{"formula": "Bi3Te2S2", "sg": "R-3m", "case": "(0001) surface", "xc": "ML-r2SCAN+rVV10", "surface formation energy [J/m2]": 0.17}
{"formula": "Ba7Sr21Hf30Ga10", "sg": "F-43m", "case": "(111) surface plane", "xc": "ML-DFT-r2SCAN", "surface formation energy [J/m2]": 0.61}